Estimated by a model fitted to DFT

We ran ML-r2SCAN on interstitial Hf (Hfᵢ) diffusion in tetragonal zirconium oxide (q=+2) and found that its migration barrier is 2.25 eV. When vacancy-mediated Lu diffusion on the Ti sublattice in titanium mononitride is calculated with ML-r2SCAN, the migration barrier is 4.29 eV.